Machine-learning estimates, not calculations

Q: What does estimated r2SCAN give for Ba(C) diffusing via V(C) in charge state +2 in C (diamond-cubic)?
A: The energy barrier for diffusion (excluding formation) is 9.31 eV.

Task: estimate the surrogate HSE06 result for Sn substituting for Al adjacent to the Al vacancy in wurtzite AlN (space group P63mc) (remark: shallow levels aren't counted).
Answer: E(0/-1) − E_VBM 2.04 eV

Task: estimate the ML-estimated HSE06 result for a Na atom occupying an Al site beside substitutional N on the O sublattice in alpha-Al2O3 (space group R-3c) (remark: shallow levels aren't counted).
Answer: +3/+2 thermodynamic level (from VBM) 0.92 eV

Task: estimate the ML-estimated r2SCAN result for Sc hopping via vacancies in SiC (space group F-43m) (3C, on Si's site, paired with a vacancy of Si, charge -1).
Answer: migration barrier 4.49 eV

Q: What does ML-r2SCAN give for interstitially diffusing N [+5] in monoclinic ZrO2?
A: The long-range migration barrier is 1.51 eV.

Task: estimate the estimated HSE06 result for Se substituting for Te with a single Sr atom replacing Cd as its nearest neighbour in zinc-blende CdTe.
Answer: binding energy for E_F pinned at the conduction band's bottom 0.27 eV

Task: estimate the ML-predicted HSE06 result for a vacant O site immediately neighbouring the Te_O substitutional defect in cuprite Cu2O.
Answer: binding energy (positive if they attract) (Te_O(0) + v_O(0) → Te_O–v_O(0)) 0.39 eV

Q: What does surrogate HSE06 give for the P_Ga-H_i complex in wurtzite GaN?
A: The binding energy with pair and constituents neutral is 2.23 eV.

Task: estimate the ML-predicted HSE06 result for the Ta_La-Zr_La complex in rhombohedral LaAlO3 (space group R-3c) (remark: shallow levels aren't counted).
Answer: charge transition level (0/-1) below the conduction band minimum 0.35 eV

Q: What does ML-estimated HSE06 give for calcium replacing a zirconium atom paired with a S_O substitution in Hf0.5Zr0.5O2 in hafnia's polar orthorhombic form, with Hf and Zr in alternate (001) planes (remark: shallow levels aren't counted)?
A: The transition level for +2/0 relative to the VBM is 1.99 eV.

Q: What does ML-r2SCAN give for mobile interstitial Ga with charge +3 in Ge (space group Fd-3m) (diamond-cubic)?
A: The activation energy for migration is 0.72 eV.

Q: What does ML-predicted HSE06 hybrid DFT give for interstitial Li next to interstitial vanadium (V, which isn't a vacancy) in diamond cubic Si (space group Fd-3m)?
A: The complex binding energy (positive = bound) for Fermi level at the valence band maximum is -0.48 eV.

Q: What does ML-estimated HSE give for interstitial vanadium diffusion in BeO (space group P6₃mc, no. 186) (wurtzite, q = +5)?
A: The migration barrier is 2.83 eV.

Q: What does ML-estimated HSE06 give for the 1NN complex of a single Ag atom replacing Si with one N atom in place of a host O atom in ZrSiO4 (space group I41/amd) (remark: shallow levels aren't counted)?
A: The transition level above valence band (-3/-4) is 4.41 eV.

Q: What does estimated HSE06 give for the As_In-Fe_Zn pair in crystalline InGaZnO4, with Ga and Zn ordered in rows (remark: shallow levels aren't counted)?
A: The energy of the +2/0 transition above the valence band top is 2.51 eV.

Q: What does ML-estimated HSE06 give for Ti on W's site next to a vacancy of Se in 2H-WSe2 (space group P63/mmc)?
A: The energy lowering upon pairing, Ti_W(-1) + v_Se(0) → Ti_W–v_Se(-1) is 0.36 eV.